{"formula": "amorphous B0.6Hf0.4O1.7 on monolayer MoTe2", "xc": "ML-r2SCAN with hybrid band edges", "remark": "a learned potential made the glass; this method failed a lab check", "electron barrier [eV]": 2.10}
{"formula": "a-B0.9Y0.1O1.5/Ge gate stack", "xc": "ML-r2SCAN with hybrid band edges", "remark": "a learned potential made the glass; this method failed a lab check", "electron barrier [eV]": 4.57}
{"formula": "amorphous Si0.8B0.2O0.76N0.76 on 4H-SiC", "xc": "ML-r2SCAN with hybrid band edges", "remark": "a learned potential made the glass; this method failed a lab check", "electron barrier [eV]": 2.56}
{"formula": "a-Hf0.7Nb0.3O1.56P0.39/SiGe3 gate stack", "xc": "ML-r2SCAN with hybrid band edges", "remark": "a learned potential made the glass; this method failed a lab check", "electron barrier [eV]": 1.31}
{"formula": "a-Si0.6La0.4O1.8/InAs gate stack", "xc": "ML-r2SCAN with hybrid band edges", "remark": "a learned potential made the glass; this method failed a lab check", "electron barrier [eV]": 4.32}
{"formula": "a-Ti0.6Zr0.4O2/InAlAs2 gate stack", "xc": "ML-r2SCAN with hybrid band edges", "remark": "a learned potential made the glass; this method failed a lab check", "electron barrier [eV]": 0.61}
{"formula": "a-Ca0.9Zr0.1O1.1/4H-SiC gate stack", "xc": "ML-r2SCAN with hybrid band edges", "remark": "a learned potential made the glass; this method failed a lab check", "electron barrier [eV]": -0.54}
{"formula": "amorphous Y0.7La0.3O1.09N0.27 on monolayer WS2", "xc": "ML-r2SCAN with hybrid band edges", "remark": "a learned potential made the glass; this method failed a lab check", "electron barrier [eV]": 2.61}
{"formula": "a-Dy0.7Hf0.3O1.65/GaN gate stack", "xc": "ML-r2SCAN with hybrid band edges", "remark": "a learned potential made the glass; this method failed a lab check; 4f levels left out", "electron barrier [eV]": 1.53}
{"formula": "amorphous Si0.6Al0.4O1.54N0.17 on SiGe", "xc": "ML-r2SCAN with hybrid band edges", "remark": "a learned potential made the glass; this method failed a lab check", "electron barrier [eV]": 2.94}
{"formula": "amorphous Ba0.7Sc0.3O1.15 on monolayer MoS2", "xc": "ML-r2SCAN with hybrid band edges", "remark": "a learned potential made the glass; this method failed a lab check", "electron barrier [eV]": 3.24}
{"formula": "a-Nb0.6Hf0.4O2.3/monolayer WS2 gate stack", "xc": "ML-r2SCAN with hybrid band edges", "remark": "a learned potential made the glass; this method failed a lab check", "electron barrier [eV]": 0.37}
{"formula": "amorphous La0.7Ti0.3O1.41N0.16 on 3C-SiC", "xc": "ML-r2SCAN with hybrid band edges", "remark": "a learned potential made the glass; this method failed a lab check", "electron barrier [eV]": 2.34}
{"formula": "a-Sc0.9Si0.1O1.55/monolayer WS2 gate stack", "xc": "ML-r2SCAN with hybrid band edges", "remark": "a learned potential made the glass; this method failed a lab check", "electron barrier [eV]": 2.37}
{"formula": "amorphous Al0.8Sm0.2O1.5 on AlGaAs2", "xc": "ML-r2SCAN with hybrid band edges", "remark": "a learned potential made the glass; this method failed a lab check; 4f levels left out", "electron barrier [eV]": 1.44}
{"formula": "a-SiO1.22N0.52/InAs gate stack", "xc": "ML-r2SCAN with hybrid band edges", "remark": "a learned potential made the glass; this method failed a lab check", "electron barrier [eV]": 4.49}
{"formula": "a-Ti0.6Ta0.4O2.2/GaN gate stack", "xc": "ML-r2SCAN with hybrid band edges", "remark": "a learned potential made the glass; this method failed a lab check", "electron barrier [eV]": 0.85}
{"formula": "a-Hf0.9Zr0.1O2/monolayer WSe2 gate stack", "xc": "ML-r2SCAN with hybrid band edges", "remark": "a learned potential made the glass; this method failed a lab check", "electron barrier [eV]": 1.48}
{"formula": "amorphous Zr0.8Sb0.2O2.1 on monolayer WSe2", "xc": "ML-r2SCAN with hybrid band edges", "remark": "a learned potential made the glass; this method failed a lab check", "electron barrier [eV]": 0.72}
{"formula": "a-Zr0.9Ra0.1O1.9/4H-SiC gate stack", "xc": "ML-r2SCAN with hybrid band edges", "remark": "a learned potential made the glass; this method failed a lab check", "electron barrier [eV]": 0.34}
{"formula": "a-La0.7Ti0.3ON0.43/4H-SiC gate stack", "xc": "ML-r2SCAN with hybrid band edges", "remark": "a learned potential made the glass; this method failed a lab check", "electron barrier [eV]": -0.07}
{"formula": "amorphous Nb0.9In0.1O2.4 on InP", "xc": "ML-r2SCAN with hybrid band edges", "remark": "a learned potential made the glass; this method failed a lab check", "electron barrier [eV]": 1.27}
{"formula": "a-Lu0.9Ca0.1O1.45/GaN gate stack", "xc": "ML-r2SCAN with hybrid band edges", "remark": "a learned potential made the glass; this method failed a lab check", "electron barrier [eV]": 1.33}
{"formula": "a-Dy0.6Hf0.4O1.7/GaN gate stack", "xc": "ML-r2SCAN with hybrid band edges", "remark": "a learned potential made the glass; this method failed a lab check; 4f levels left out", "electron barrier [eV]": 1.61}